Estimated by a model fitted to DFT

{"compound": "tetragonal Co2B(101) on top of hexagonal LaGa2(10-12)", "method": "ML-predicted r²SCAN+rVV10", "work of separation [J/m²]": 2.77}
{"compound": "hexagonal Ru(0001) on top of trigonal BaMg2Sb2(0001)", "method": "ML-predicted r²SCAN+rVV10", "remark": "this method failed a lab check: work of separation", "work of separation [J/m²]": 2.3}
{"compound": "γ-AgI(111)B on top of cubic ZrO2(111)", "method": "ML-predicted r²SCAN+rVV10", "work of separation [J/m²]": 0.25}
{"compound": "rhombohedral MgPdF6(01-12) on top of wurtzite-derived Zn2PN3(100)", "method": "ML-predicted r²SCAN+rVV10", "work of separation [J/m²]": 1}
{"compound": "cubic ZrIr3(100) on top of TiSi2(111) (Fddd)", "method": "ML-predicted r²SCAN+rVV10", "work of separation [J/m²]": 5.15}
{"compound": "Fd-3m NdPt2(110) on Pnma CaSnO3(100)", "method": "ML-predicted r²SCAN+rVV10", "remark": "this method failed a lab check: work of separation", "work of separation [J/m²]": 2.47}
{"compound": "cubic LaMg(111) on top of orthorhombic SrZnO2(001)", "method": "ML-predicted r²SCAN+rVV10", "remark": "this method failed a lab check: work of separation", "work of separation [J/m²]": 1.5}
{"compound": "Fm-3m Pb(110) on P6/mmm NbB2(11-20)", "method": "ML-predicted r²SCAN+rVV10", "work of separation [J/m²]": 1.65}
{"compound": "orthorhombic Nb2C(100) on top of orthorhombic Ta5B6(010)", "method": "ML-predicted r²SCAN+rVV10", "work of separation [J/m²]": 4.39}
{"compound": "hexagonal Mg(10-11) on top of fcc Al(100)", "method": "ML-predicted r²SCAN+rVV10", "work of separation [J/m²]": 1.66}
{"compound": "P63/mmc Ti(10-10) on Fm-3m GeTe(100)", "method": "ML-predicted r²SCAN+rVV10", "remark": "this method failed a lab check: work of separation", "work of separation [J/m²]": 3.18}
{"compound": "marcasite-type CuSe2(010) on top of η′-Cu6Sn5(100)", "method": "ML-predicted r²SCAN+rVV10", "work of separation [J/m²]": 0.86}
{"compound": "hexagonal LiPd(10-11) on top of cubic Si(110)", "method": "ML-predicted r²SCAN+rVV10", "remark": "this method failed a lab check: work of separation", "work of separation [J/m²]": 2.65}
{"compound": "monoclinic CuAl(11-2) on top of cubic ZrO2(110)", "method": "ML-predicted r²SCAN+rVV10", "remark": "this method failed a lab check: work of separation", "work of separation [J/m²]": 1.51}
{"compound": "trigonal CaMg2N2(0001) on top of cuprite Cu2O(111)", "method": "ML-predicted r²SCAN+rVV10", "work of separation [J/m²]": 1.59}
{"compound": "C15 YRh2(111) on top of cubic LiBr(100)", "method": "ML-predicted r²SCAN+rVV10", "remark": "this method failed a lab check: work of separation", "work of separation [J/m²]": 0.85}
{"compound": "tetragonal WSi2(101) on top of rhombohedral SnSb2Te4(0001)", "method": "ML-predicted r²SCAN+rVV10", "remark": "this method failed a lab check: work of separation", "work of separation [J/m²]": 0.67}
{"compound": "Pm-3m TiIr3(110) on P63/mmc Nb2AlC(0001)", "method": "ML-predicted r²SCAN+rVV10", "work of separation [J/m²]": 6.24}
{"compound": "rock-salt ThSe(100) on top of hexagonal LaSeF(0001)", "method": "ML-predicted r²SCAN+rVV10", "remark": "this method failed a lab check: work of separation", "work of separation [J/m²]": 0.94}
{"compound": "WC-type ZrTe(10-11) on top of tetragonal HfH2(112)", "method": "ML-predicted r²SCAN+rVV10", "work of separation [J/m²]": 2.38}
{"compound": "trigonal AlPO4(0001) on top of orthorhombic SrCaSi(001)", "method": "ML-predicted r²SCAN+rVV10", "work of separation [J/m²]": 2.23}
{"compound": "L21 Co2MnAl(100) on top of orthorhombic Sr3Sn2O7(100)", "method": "ML-predicted r²SCAN+rVV10", "remark": "this method failed a lab check: work of separation", "work of separation [J/m²]": 1.45}
{"compound": "Fd-3m NdMg2(100) on Pm-3m PbTiO3(100)", "method": "ML-predicted r²SCAN+rVV10", "remark": "this method failed a lab check: work of separation", "work of separation [J/m²]": 2.3}
{"compound": "P63/mmc Mg(10-10) on Pnma NiSi(011)", "method": "ML-predicted r²SCAN+rVV10", "work of separation [J/m²]": 2.63}